Neural-network predictions for possibly hypothetical materials

Task: estimate the ML-r²SCAN+rVV10 result for Ba2PdCu3Bi4 (space group P-4m2).
Answer: absorption of a small sphere in water (400 to 700 nm) 16.7 μm²/μm³

Q: What does ML-r2SCAN give for Ca2Cu3MgAs4 (space group P-4m2)?
A: The absorption of a small sphere in water (400 to 700 nm) is 11.0 μm²/μm³.

Task: estimate the ML-r2SCAN result for ZnZr3N (space group Pmmm).
Answer: absorption of a small sphere in water (400 to 700 nm) 15.4 μm²/μm³

Q: What does ML-r2SCAN give for NdRu2Si2 (space group I4/mmm)?
A: The absorption of a small sphere in water (400 to 700 nm) is 17.0 μm²/μm³.

Task: estimate the ML-r2SCAN result for Nb3In3Co2RuRh3 (space group R3m).
Answer: absorption of a small sphere in water (400 to 700 nm) 7.50 μm²/μm³

Q: What does ML-r2SCAN give for Sc2TiCo (space group P4/mmm)?
A: The absorption of a small sphere in water (400 to 700 nm) is 16.2 μm²/μm³.

Q: What does ML-r2SCAN give for HfMoAl (space group Imma)?
A: The absorption of a small sphere in water (400 to 700 nm) is 13.5 μm²/μm³.

Task: estimate the ML-r2SCAN result for Cu3Si9Sn3Pd (space group P63/mmc).
Answer: absorption of a small sphere in water (400 to 700 nm) 9.9 μm²/μm³

Q: What does ML-r²SCAN+rVV10 give for AgZnB2Te4 (space group Fmm2)?
A: The absorption of a small sphere in water (400 to 700 nm) is 6.53 μm²/μm³.

Task: estimate the ML-r2SCAN result for Ti2NiSb (space group Amm2).
Answer: absorption of a small sphere in water (400 to 700 nm) 13.0 μm²/μm³

Task: estimate the ML-r2SCAN result for Sr5La6Mg3ZnIn (space group I-4).
Answer: absorption of a small sphere in water (400 to 700 nm) 29.5 μm²/μm³

Q: What does ML-r2SCAN give for Zr2PdIn (space group P4/mmm)?
A: The absorption of a small sphere in water (400 to 700 nm) is 17.5 μm²/μm³.

Q: What does ML-r2SCAN give for HfRh3Zn9 (space group C2/m)?
A: The absorption of a small sphere in water (400 to 700 nm) is 18.6 μm²/μm³.

Q: What does ML-r2SCAN give for CuIn4Al (space group I4/mcm)?
A: The absorption of a small sphere in water (400 to 700 nm) is 5.09 μm²/μm³.

Q: What does ML-r2SCAN give for Mg7Cu2Sn6Pd4Au2 (space group C2/m)?
A: The absorption of a small sphere in water (400 to 700 nm) is 22.3 μm²/μm³.

Q: What does ML-r2SCAN give for Zr3Ta2Sn3 (space group P6_3/mcm)?
A: The absorption of a small sphere in water (400 to 700 nm) is 14.0 μm²/μm³.

Q: What does ML-r2SCAN give for MgTaCo4 (space group P-6)?
A: The absorption of a small sphere in water (400 to 700 nm) is 12.2 μm²/μm³.

Q: What does ML-r2SCAN give for Ti8PtSn2 (space group C2/m)?
A: The absorption of a small sphere in water (400 to 700 nm) is 13.7 μm²/μm³.

Q: What does ML-r2SCAN give for CaY2GeC (space group P4/mmm)?
A: The absorption of a small sphere in water (400 to 700 nm) is 13.2 μm²/μm³.

Q: What does ML-r2SCAN give for La3Ir3Si8 (space group Immm)?
A: The absorption of a small sphere in water (400 to 700 nm) is 11.7 μm²/μm³.

Q: What does ML-r2SCAN give for Ca3LaIn4 (space group P4/mmm)?
A: The absorption of a small sphere in water (400 to 700 nm) is 21.4 μm²/μm³.

Q: What does ML-r2SCAN give for Zr2Pd3Fe3 (space group R32)?
A: The absorption of a small sphere in water (400 to 700 nm) is 12.6 μm²/μm³.

Task: estimate the ML-r2SCAN result for PrRu4Sb12 (space group Im-3).
Answer: absorption of a small sphere in water (400 to 700 nm) 7.21 μm²/μm³

Q: What does ML-r2SCAN give for Sc4GaCaBi2 (space group P-6m2)?
A: The absorption of a small sphere in water (400 to 700 nm) is 15.5 μm²/μm³.